Machine-learning estimates, not calculations

## Al2O3 in C2/m, cobalt migration by the interstitial mechanism, θ-phase, charge +2
ML-r2SCAN results
kinetic barrier to long-range diffusion: 0.5 eV

## HfO2 in Pca21, Te(O) diffusing via V(O) in charge state 0, polar orthorhombic
ML-r2SCAN results
hopping barrier for long-range diffusion: 3.11 eV